Surrogate-model predictions

compound; functional; remark; result
Ga(010)–Bi2O3(010) interface; estimated r2SCAN+rVV10; this method failed a lab check: a work of adhesion's change between two substrates; work of separation (WoS) 0.88 J/m^2
cubic Al(111)/rhombohedral ZnPdF6(01-12) stack; estimated r2SCAN+rVV10; this method failed a lab check: work of separation; work of interfacial separation 4.37 J/m^2